Approximate values from a learned model for possibly hypothetical materials.

AuZnZr in P6_3/mmc
functional: ML-r²SCAN
average interband contribution to Im(ε) in the 800–2500 nm range: 30

Ga3Pt12V in P4/mmm
functional: ML-r²SCAN
average interband contribution to Im(ε) in the 800–2500 nm range: 38

Rh2SrB2 in I4/mmm
functional: ML-r²SCAN
average interband contribution to Im(ε) in the 800–2500 nm range: 19

Th6FeSb2 in P-62m
functional: ML-r2SCAN+rVV10
average interband contribution to Im(ε) in the 800–2500 nm range: 54

Pd2Ca4Ba in Ima2
functional: ML-r²SCAN
average interband contribution to Im(ε) in the 800–2500 nm range: 35

Sn4Y10C3 in I4/mmm
functional: ML-r²SCAN
average interband contribution to Im(ε) in the 800–2500 nm range: 15

Ti3NbInRu2 in Cm
functional: ML-r²SCAN
average interband contribution to Im(ε) in the 800–2500 nm range: 42

HfMn13FeCo3Ru9 in P4/nmm
functional: ML-r²SCAN
average interband contribution to Im(ε) in the 800–2500 nm range: 43

In9Bi3Ca in C2/m
functional: ML-r²SCAN
average interband contribution to Im(ε) in the 800–2500 nm range: 79

HfTi8Al3SiSn2 in Pm
functional: ML-r²SCAN
average interband contribution to Im(ε) in the 800–2500 nm range: 35

Ag6Cu18Al15Mg in C2/m
functional: ML-r²SCAN
average interband contribution to Im(ε) in the 800–2500 nm range: 38

YbRh in Pm-3m
functional: ML-r²SCAN
average interband contribution to Im(ε) in the 800–2500 nm range: 34

Ga2Zn3Y3 in Cmcm
functional: ML-r²SCAN
average interband contribution to Im(ε) in the 800–2500 nm range: 39

Ru3Ni9ZnTi32Mg3 in Pmm2
functional: ML-r²SCAN
average interband contribution to Im(ε) in the 800–2500 nm range: 47

In3Al4Nb8 in P-3m1
functional: ML-r²SCAN
average interband contribution to Im(ε) in the 800–2500 nm range: 40

Hf4RhPd3 in Pm
functional: ML-r²SCAN
average interband contribution to Im(ε) in the 800–2500 nm range: 37

VTaGeC in P6_3mc
functional: ML-r²SCAN
average interband contribution to Im(ε) in the 800–2500 nm range: 40

Zn4CuNi2 in I4/mmm
functional: ML-r²SCAN
average interband contribution to Im(ε) in the 800–2500 nm range: 35

Au5Sr in P6/mmm
functional: ML-r²SCAN
average interband contribution to Im(ε) in the 800–2500 nm range: 17

AuPb7GaTi4C4 in P2/m
functional: ML-r²SCAN
average interband contribution to Im(ε) in the 800–2500 nm range: 37

Os15Al11Ta9Sr in P-6
functional: ML-r²SCAN
average interband contribution to Im(ε) in the 800–2500 nm range: 18

TcScGe in P-62m
functional: ML-r²SCAN
average interband contribution to Im(ε) in the 800–2500 nm range: 24

FeZn3Pt2 in Cmmm
functional: ML-r²SCAN
average interband contribution to Im(ε) in the 800–2500 nm range: 39

Co2ReHf3 in P4/mmm
functional: ML-r²SCAN
average interband contribution to Im(ε) in the 800–2500 nm range: 25

Y3Mg3Pt2Al in Pmn21
functional: ML-r²SCAN
average interband contribution to Im(ε) in the 800–2500 nm range: 37

Y3AgIr2In3 in P-62m
functional: ML-r²SCAN
average interband contribution to Im(ε) in the 800–2500 nm range: 34

Sc4AlSiN2 in P-6m2
functional: ML-r²SCAN
average interband contribution to Im(ε) in the 800–2500 nm range: 23

Au2Pd2Ca3Sr3Ba2 in Fmm2
functional: ML-r2SCAN+rVV10
average interband contribution to Im(ε) in the 800–2500 nm range: 33

InAuMgSc in F-43m
functional: ML-r²SCAN
average interband contribution to Im(ε) in the 800–2500 nm range: 27

Cu7Ni5Y in Imm2
functional: ML-r²SCAN
average interband contribution to Im(ε) in the 800–2500 nm range: 46

Zn2PdHf3 in P6/mmm
functional: ML-r²SCAN
average interband contribution to Im(ε) in the 800–2500 nm range: 40

Y5CS5 in C2/m
functional: ML-r²SCAN
average interband contribution to Im(ε) in the 800–2500 nm range: 1